Properties predicted by machine learning for real and hypothetical materials:

When UCs4O5 (I4/m) is calculated with ML-r2SCAN shifted to the HSE06 gap, the n at 589 nm is 1.88.

We ran ML-r2SCAN shifted to the HSE06 gap on BaNa2P2S7 (C2/c) and found that its 589 nm absorption coefficient due to k-conserving transitions is 0.0 per μm.

When TiSnO4 (P-1) (at 300 K) is calculated with ML-r²SCAN, the τ_median of heat-conducting phonons is 10.5 ps.

When MgHfGe3O9 (R-3) (at 300 K) is calculated with ML-r²SCAN, the median MFP of heat-carrying phonons is 66 nm.